Surrogate-model predictions

CaF2 (Fm-3m), interstitial Sn diffusion, fluorite-type, charge 0 by ML-HSE06 → activation energy for migration 0.83 eV